Machine-learning estimates for materials that may not exist (not first-principles results):

Crystal, Theory, Schottky barrier height for electrons [eV]
interface between Fe (110) and orthorhombic perovskite-structured LaScO₃ (001), ML-r2SCAN+rVV10 with HSE06 band edges, 1.89
Cr(110) on La2SiO5(100) (X1 oxyorthosilicate structure), ML-r2SCAN+rVV10 with HSE06 band edges, 2.02
interface between Re (0001) and SiC (11−20) (4H type), ML-r2SCAN+rVV10 with HSE06 band edges, 1.48
interface between Tl (0001) and Sr-terminated orthorhombic perovskite-structured SrHfO₃ (101), ML-r2SCAN+rVV10 with HSE06 band edges, 2.74
interface between W (110) and BaO-terminated cubic perovskite-structured BaZrO₃ (001), ML-r2SCAN+rVV10 with HSE06 band edges, 0.88
Ba(110) on Ta2O5(110) (B-type pentoxide structure), ML-r2SCAN+rVV10 with HSE06 band edges, 0.51
interface between Ti (0001) and Hf-terminated orthorhombic perovskite-structured SrHfO₃ (101), ML-r2SCAN+rVV10 with HSE06 band edges, 1.53
interface between Pt₃Sn (111) and rock salt-structured NaF (110), ML-r2SCAN+rVV10 with HSE06 band edges, 3.88